ML-RPBE predicts that the (0001) facet of AgYZrSnTe6 (space group P312) has an adsorption energy of H by RPBE of 0.76 eV.
ML-r²SCAN+rVV10 gives Ti21Al9.8Ge4.2O65 glass (remark: a learned potential made the glass) a Young's modulus of 124 GPa.
ML-r2SCAN gives LaAu2V4Si (space group P4/nmm) an energy of formation of -0.37 eV per atom.
ML-r²SCAN+rVV10 with HSE06 band edges predicts that a Cr3Si(110) contact on MgS(100), lattice match 2 (remark: this method failed a lab check) has an electron barrier of 0.78 eV.
ML-r2SCAN predicts that the interface between crystalline Hf3VC4 and Al2O3 (remark: a learned potential made the glass) has a unrelaxed work of separation of 1.43 J/m².
ML-r²SCAN+rVV10 predicts that RbAgH2Cl4 (space group I222) has a hole mass of 4.3 m_e.
ML-HSE06 gives BiMg2O2(AsO4) (space group Cmcm) an energy of formation of -1.98 eV per atom.
ML-r2SCAN gives Y2Pd3GaSn4 (space group P-4m2) a shear modulus of 19.2 GPa.
ML-HSE06 + SOC predicts that the In0.3125Al0.6875As0.0625P0.9375–ZnxCd1−xSe (x = 0.5) heterointerface grown on InP(001) (remark: this method failed a lab check) has a hole barrier from the first layer into the second of 0.34 eV.
ML-r²SCAN+rVV10 predicts that C10H9FN2O4 (space group P-1) has a hole mass of 10.6 m_e.
ML-r2SCAN predicts that the interface between largely disordered MgZn and Al2O3, with 2 O/nm² at the interface (remark: a learned potential made the glass) has a unrelaxed work of separation of 2.74 J/m².
ML-r²SCAN+rVV10 predicts that the SrTiO3(100)/SnO2(100) interface, lattice match 3 (remark: this method failed a lab check) has a work of separation of 1.29 J/m².